Predictions of a model fitted to DFT for materials that may not exist (not first-principles results)

With ML-DFT (r2SCAN), we obtain for Sr3Ca3Al2N6 (space group P-1) a mean lattice thermal conductivity with one isotope of each element at 300 K by the Boltzmann equation in r2SCAN of 2.92 W/(m K).
Calculations on K9Rb3Tl4H12Br28 (space group P-1) (at 300 K) with ML-r2SCAN+rVV10 yield an isotopically pure lattice thermal conductivity of 0.265 W/(m K).
With ML-DFT (r2SCAN), we obtain for Ga23BiAs22 (space group Fmmm) (at a temperature of 300 K) an isotopically pure lattice thermal conductivity of 16.5 W/(m K).
Calculations on Li2Te2O5 (space group P21) (at 300 K) with ML-DFT (r2SCAN) yield an isotopically pure lattice thermal conductivity of 1.82 W/(m K).
With ML-r2SCAN+rVV10, we obtain for TlLuMnSe3 (space group Cmcm) a mean lattice thermal conductivity with one isotope of each element at 300 K by the Boltzmann equation in r2SCAN of 0.83 W/(m K).
Calculations on FrNa2Bi (space group Pmmn) (temperature: 300) with ML-r2SCAN+rVV10 yield a mean lattice thermal conductivity with one isotope of each element at 300 K by the Boltzmann equation in r2SCAN of 0.65 W/(m K).
Calculations on RaSrMgAlBO6 (space group R-3m) (temperature: 300) with ML-DFT (r2SCAN) yield a mean lattice thermal conductivity with one isotope of each element at 300 K by the Boltzmann equation in r2SCAN of 4.3 W/(m K).
With ML-r2SCAN+rVV10, we obtain for CdMgSe2 (space group P-4m2) (at 300 K) an isotopically pure lattice thermal conductivity of 7.2 W/(m K).
Calculations on Ba2GaRhSe5 (space group P-1) (at a temperature of 300 K) with ML-r2SCAN+rVV10 yield an isotopically pure lattice thermal conductivity of 1.48 W/(m K).
With ML-r2SCAN+rVV10, we obtain for AgAlGeTe4 (space group I-4) (at a temperature of 300 K) an isotopically pure lattice thermal conductivity of 2.40 W/(m K).
Calculations on BaAlCu3SiTe6 (space group I-4) (temperature: 300) with ML-r2SCAN+rVV10 yield a mean lattice thermal conductivity with one isotope of each element at 300 K by the Boltzmann equation in r2SCAN of 0.64 W/(m K).
Calculations on Cs3Tb2Cl9 (space group R-3c) (at a temperature of 300 K) with ML-r2SCAN+rVV10 yield an isotopically pure lattice thermal conductivity of 0.43 W/(m K).
With ML-r2SCAN+rVV10, we obtain for Ga2SbAsSe2 (space group P3m1) (at a temperature of 300 K) an isotopically pure lattice thermal conductivity of 11.2 W/(m K).
Calculations on CuGaZrSe3 (space group Cmcm) (at a temperature of 300 K) with ML-DFT (r2SCAN) yield an isotopically pure lattice thermal conductivity of 1.15 W/(m K).
With ML-DFT (r2SCAN), we obtain for CaTaO3F (space group P63/mmc) (at a temperature of 300 K) an isotopically pure lattice thermal conductivity of 3.10 W/(m K).
With ML-r2SCAN+rVV10, we obtain for SrCaSe2 (space group P4/nmm) (at 300 K) an isotopically pure lattice thermal conductivity of 9.7 W/(m K).
With ML-DFT (r2SCAN), we obtain for Be12Ir2O15 (space group P3m1) (temperature: 300) a mean lattice thermal conductivity with one isotope of each element at 300 K by the Boltzmann equation in r2SCAN of 62 W/(m K).
With ML-DFT (r2SCAN), we obtain for NaSr2SbO (space group P4/mmm) a mean lattice thermal conductivity with one isotope of each element at 300 K by the Boltzmann equation in r2SCAN of 3.4 W/(m K).
With ML-r2SCAN+rVV10, we obtain for ZnSnP2 (space group P-4m2) (at 300 K) an isotopically pure lattice thermal conductivity of 59 W/(m K).
Calculations on SrAl2(SeO3)4 (space group P-1) (temperature: 300) with ML-DFT (r2SCAN) yield a mean lattice thermal conductivity with one isotope of each element at 300 K by the Boltzmann equation in r2SCAN of 3.05 W/(m K).
Calculations on BaSrGa2Bi2O8 (space group Cc) (temperature: 300) with ML-DFT (r2SCAN) yield a mean lattice thermal conductivity with one isotope of each element at 300 K by the Boltzmann equation in r2SCAN of 1.17 W/(m K).
Calculations on CsScZnTe3 (space group Cmcm) (at a temperature of 300 K) with ML-r2SCAN+rVV10 yield an isotopically pure lattice thermal conductivity of 1.34 W/(m K).
Calculations on Al3SbTe2 (space group P3m1) with ML-r2SCAN+rVV10 yield a mean lattice thermal conductivity with one isotope of each element at 300 K by the Boltzmann equation in r2SCAN of 15.4 W/(m K).
Calculations on Ca9B2W2N12 (space group Pbca) with ML-DFT (r2SCAN) yield a mean lattice thermal conductivity with one isotope of each element at 300 K by the Boltzmann equation in r2SCAN of 1.73 W/(m K).
With ML-r2SCAN+rVV10, we obtain for KSr4Hf2In3Ni2S15 (space group P1) (at 300 K) an isotopically pure lattice thermal conductivity of 0.86 W/(m K).
Calculations on CsGaGe28P4 (space group F-43m) (temperature: 300) with ML-DFT (r2SCAN) yield a mean lattice thermal conductivity with one isotope of each element at 300 K by the Boltzmann equation in r2SCAN of 7.4 W/(m K).
Calculations on PbInS2Br (space group P21/m) with ML-r2SCAN+rVV10 yield a mean lattice thermal conductivity with one isotope of each element at 300 K by the Boltzmann equation in r2SCAN of 0.89 W/(m K).
With ML-r2SCAN+U, we obtain for Ba3Co3(TeO6)(VO4)2 (space group P321) (at 300 K) an isotopically pure lattice thermal conductivity of 1.52 W/(m K).
With ML-r2SCAN+rVV10, we obtain for Ba5P2O2 (space group Ima2) (at a temperature of 300 K) an isotopically pure lattice thermal conductivity of 0.83 W/(m K).
With ML-DFT (r2SCAN), we obtain for BaTe3O7 (space group P21/c) (at a temperature of 300 K) an isotopically pure lattice thermal conductivity of 0.96 W/(m K).
With ML-r2SCAN+U, we obtain for La3FeO6 (space group Cmc21) (at a temperature of 300 K) an isotopically pure lattice thermal conductivity of 3.23 W/(m K).
With ML-DFT (r2SCAN), we obtain for CaMnPtSe2S2 (space group Cmcm) (at 300 K) an isotopically pure lattice thermal conductivity of 1.74 W/(m K).